Q: What does ML-HSE06 give for Ir4Ca9Sn3 (P63)?
A: The predicted energy band gap is 0.0 eV.

Task: estimate the ML-HSE06 result for orthorhombic Ti$_3$As$_2$ (#62).
Answer: predicted energy band gap 0.0 eV

Q: What does ML-HSE06 give for monoclinic Li$_{28}$Hf$_{17}$N$_{32}$ (#8)?
A: The predicted energy band gap is 2.6 eV.

Q: What does ML-G0W0 with spin-orbit coupling give for MgIn2SiO6 (P21/c)?
A: The predicted energy band gap is 4.6 eV.

Q: What does ML-GW (G₀W₀@r2SCAN) give for Ti(SO4)2 (R3)?
A: The predicted energy band gap is 5.0 eV.

Q: What does ML-HSE06 give for monoclinic TlAg(CrO$_4$)$_2$ (#12)?
A: The predicted energy band gap is 2.2 eV.

Task: estimate the ML-HSEsol result for tetragonal CdZn$_{15}$Ge$_{15}$Sb$_{32}$Po (#81).
Answer: predicted energy band gap 0.3 eV

Q: What does ML-HSE06 give for orthorhombic Zn$_3$GeO$_2$S$_2$ (#26)?
A: The predicted energy band gap is 2.8 eV.

Q: What does ML-HSE06 give for orthorhombic Ba$_2$Ga$_3$Si (#69)?
A: The predicted energy band gap is 0.0 eV.

Q: What does ML-HSE06 give for tetragonal Rb$_2$Mg$_2$UInAgS$_8$ (#82)?
A: The predicted energy band gap is 1.7 eV.

Q: What does ML-HSE06 give for RbIn2UCl8 (P2/m)?
A: The predicted energy band gap is 1.0 eV.

Task: estimate the ML-HSE06 result for NaGd2F7 (R-3m).
Answer: predicted energy band gap 8.9 eV